# Predictions of a model fitted to DFT for real and hypothetical materials

We ran ML-DFT (r2SCAN) on Sb and Pb on each other's sites in Ba3PbSb2O9 (P63/mmc) (charge: 0) and found that its antisite pair formation energy (nearby sites) is 2.29 eV.
We ran ML-hybrid DFT (HSE06) on Bi4SeS4 (C2/m) and found that its estimated bandgap energy is 0.00 eV.
When the (010) surface of Sr2Sc3Si4 (C2/m) is calculated with ML-DFT (r2SCAN), the electron work function is 3.40 eV.
We ran ML-DFT (r2SCAN) on YPtAg (Cmcm) and found that its estimated bandgap energy is 0.00 eV.
When Cd2Co3O8 (P-1) is calculated with ML-r2SCAN+U (remark: without LO-TO splitting), the top zone-centre optical mode is 702 cm^-1.
We ran ML-DFT (r2SCAN) on the (110) surface of CaYMn12Al6In6 (Imm2) and found that its electron work function is 3.93 eV.
We ran ML-DFT (r2SCAN) on an isolated N impurity in niobium (Im-3m) and found that its E_sol relative to the pure solute element is -1.16 eV.
We ran ML-r2SCAN+rVV10 on I4/mmm WSi2(001) on R-3c InBO3(10-11) (remark: this method failed a lab check) and found that its work per unit area to separate the interface into two free surfaces is 1.82 J m⁻².